Properties predicted by machine learning for materials that may not exist (not simulated directly)

Calculations on La4Sc6In6SnPt4 in #194 with ML-DFT (r2SCAN) yield a bare Drude plasma energy of 1.76 eV.